Estimates, from a fitted model

For each compound: ML-estimated bulk modulus K [gigapascals]; ML-estimated shear modulus G [GPa]; ML-estimated melting point [K]
hexagonal Sr$_2$Mg$_{0.9}$In$_{0.1}$Al$_3$ (P6$_3$/mmc) is 40.1, 27, 1100
Rh$_9$Se$_{25}$P is 91, 44, 1200
Zr$_{0.12}$Ti$_{1.88}$SnC is 151, 90, 2100
La$_{0.9}$Pr$_{0.1}$C$_2$ is 76, 35, 2200
Si4Ir5 is 248, 100, 1800
Ru$_{0.99}$Ti$_{0.01}$ is 323, 190, 2500
B$_4$Ni is 227, 150, 1700
InPt$_2$ is 187, 58, 1500
Ta$_2$Te$_4$O is 37.0, 19, 1300
Fe2Re9O12 is 247, 90, 1800
Ni$_{0.74}$Fe$_{0.1728}$Sr$_{0.0072}$Mg$_{0.08}$Al$_{1.99}$O$_4$ is 215, 100, 2000
Rh$_3$Si is 251, 90, 1700
Cs2SBr6 is 13.5, 7.0, 810
LiCd$_2$O$_4$ is 92, 32, 1100
Fe0.9Cr0.1CoPd is 171, 65, 1500
Sm$_{1.88}$Pr$_{0.12}$O$_3$ is 143, 58, 2400